Machine-learning estimates, not calculations

At the ML-HSE06 hybrid DFT level, the antimony–copper complex (Sb_In–Cu_i) in bixbyite In2O3 (remark: shallow levels aren't counted) shows a (4+/3+) CTL above the VBM of 0.68 eV. At the ML-predicted HSE06 hybrid DFT level, the rhenium–sodium complex (Re_Hf–Na_i) in monoclinic HfO2 in P21/c (remark: shallow levels aren't counted) shows a (+/0) CTL above the VBM of 4.49 eV. At the ML-predicted HSE06 hybrid DFT level, interstitial vanadium (V, which isn't a vacancy) next to interstitial vanadium (V, which isn't a vacancy) in diamond cubic Si in Fd-3m (remark: shallow levels aren't counted) shows a (2+/+) CTL above the VBM of 0.42 eV. At the ML-HSE06 hybrid DFT level, As on O's site next to Zn on La's site in hexagonal La2O3 in P-3m1 (remark: shallow levels aren't counted) shows a (4+/2+) CTL above the VBM of 2.03 eV. According to ML-HSE06 hybrid DFT, the chlorine–chromium complex (Cl_i–Cr_i) in rock-salt MgO (remark: shallow levels aren't counted) has a (2+/+) CTL above the VBM of 2.93 eV. At the ML-estimated HSE06 hybrid DFT level, the boron–phosphorus complex (B_Si–P_O) in α-quartz SiO2 (remark: shallow levels aren't counted) shows a (0/-) CTL above the VBM of 4.76 eV. According to ML-predicted HSE06 hybrid DFT, Sn on Al's site next to interstitial F in alpha-Al2O3 in R-3c (remark: shallow levels aren't counted) has a (2+/+) CTL above the VBM of 0.28 eV. At the ML-estimated HSE06 hybrid DFT level, the silver–nitrogen complex (Ag_Y–N_O) in cubic Y2O3 (remark: shallow levels aren't counted) shows a (3+/2+) CTL above the VBM of 0.82 eV. At the surrogate HSE06 hybrid DFT level, Ge on O's site next to Nb on Ge's site in α-quartz GeO2 in P3121 (remark: shallow levels aren't counted) shows a (2+/+) CTL above the VBM of 1.91 eV. At the ML-predicted HSE06 hybrid DFT level, Te on O's site next to a vacancy of O in β-Ga2O3 in C2/m (remark: shallow levels aren't counted) shows a (4+/2+) CTL above the VBM of 0.98 eV. According to ML-predicted HSE06 hybrid DFT, the silver–silicon complex (Ag_Hf–Si_Hf) in HfZrO4 in Pc (atomically ordered alloy) (remark: shallow levels aren't counted) has a (2-/3-) CTL above the VBM of 1.84 eV. At the ML-estimated HSE06 hybrid DFT level, the titanium–manganese complex (Ti_Si–Mn_i) in 4H-SiC (remark: shallow levels aren't counted) shows a (3+/2+) CTL above the VBM of 0.14 eV.